compound  method  remark  energy per unit area required to separate the layers [J m-2]
double-layer TaOsSe4  ML-r2SCAN+rVV10  this method failed a lab check  0.356
double-layer NbS3  ML-r2SCAN+rVV10  this method failed a lab check  0.337
double-layer ThTe2  ML-r2SCAN+rVV10  this method failed a lab check  0.255
double-layer Mg3Te4  ML-r2SCAN+rVV10  this method failed a lab check  0.292
double-layer La2PI2  ML-r2SCAN+rVV10  this method failed a lab check  0.207
BL MgCl2 (SG #164)  ML-r2SCAN+rVV10  this method failed a lab check  0.168
double-layer LiReO2F4  ML-r2SCAN+rVV10  this method failed a lab check  0.296
double-layer Pd2InTe2  ML-r2SCAN+rVV10  this method failed a lab check  0.563
double-layer SnTiSe4  ML-r2SCAN+rVV10  this method failed a lab check  0.305
double-layer NbNi2Te2  ML-r2SCAN+rVV10  this method failed a lab check  0.376
double-layer TaVTe3  ML-r2SCAN+rVV10  this method failed a lab check  0.333
double-layer SnAl2Te4  ML-r2SCAN+rVV10  this method failed a lab check  0.251
bilayer ScBr3  ML-r2SCAN+rVV10  this method failed a lab check  0.179
double-layer ZnPSe3  ML-r2SCAN+rVV10  this method failed a lab check  0.260
bilayer RhNiTe4  ML-r2SCAN+rVV10  this method failed a lab check  0.743
double-layer TaPtS4  ML-r2SCAN+rVV10  this method failed a lab check  0.345